Estimates for ideal, clean interfaces

{"formula": "Fd-3m ZrMo2(111) on Fm-3m Pd(111)", "xc": "surrogate r2SCAN+rVV10", "ideal work of separation (W_sep) [J m-2]": 5.3}
{"formula": "cubic YH2 (111) on monoclinic TaAs2 (20-1)", "xc": "surrogate r2SCAN+rVV10", "ideal work of separation (W_sep) [J m-2]": 2.1}
{"formula": "trigonal La2O2S (0001) on orthorhombic BaSiO3 (001)", "xc": "surrogate r2SCAN+rVV10", "ideal work of separation (W_sep) [J m-2]": 0.8}
{"formula": "Sn(100) on IrO2(100) (rutile structure)", "xc": "surrogate r2SCAN+rVV10", "remark": "this method has passed no lab check, and failed one on pairs that react", "separation work [J m-2]": 2.3}
{"formula": "P63/mmc Lu(10-10) on P-3m1 PdTe2(0001)", "xc": "surrogate r2SCAN+rVV10", "ideal work of separation (W_sep) [J m-2]": 2.7}
{"formula": "fcc Cu (100) on orthorhombic LaRh (010)", "xc": "surrogate r2SCAN+rVV10", "ideal work of separation (W_sep) [J m-2]": 2.3}
{"formula": "Be (0001) on a Ta-terminated Ta2N (10−11) substrate", "xc": "surrogate r2SCAN+rVV10", "remark": "this method has passed no lab check, and failed one on pairs that react", "separation work [J m-2]": 3.9}
{"formula": "Cmcm FeAl6(100) on P4/nmm ZrSiS(001)", "xc": "surrogate r2SCAN+rVV10", "ideal work of separation (W_sep) [J m-2]": 0.9}
{"formula": "Hf(0001) on ZrSiO4(100) (zircon structure)", "xc": "surrogate r2SCAN+rVV10", "remark": "this method failed a lab check: a work of adhesion's change between two substrates", "separation work [J m-2]": 1.8}
{"formula": "CaFe2O4-type SrIn2O4 (001) on orthorhombic AlGaN2 (010) [wurtzite (10-10)]", "xc": "surrogate r2SCAN+rVV10", "ideal work of separation (W_sep) [J m-2]": 2}
{"formula": "P6222 NbGe2(10-10) on R-3m CuRhO2(10-14)", "xc": "surrogate r2SCAN+rVV10", "remark": "this method failed a lab check: work of separation", "ideal work of separation (W_sep) [J m-2]": 2.6}
{"formula": "β′-TaRu (101) on cubic PbTe (110)", "xc": "surrogate r2SCAN+rVV10", "remark": "this method failed a lab check: work of separation", "ideal work of separation (W_sep) [J m-2]": 1.7}